Output of a DFT surrogate for materials that may not exist (not simulated directly)

According to ML-DFT-r2SCAN, a Ru3Sr gate on a-HfO2 (remark: a learned potential made the glass; this method failed a lab check) has an EWF of 3.3 eV.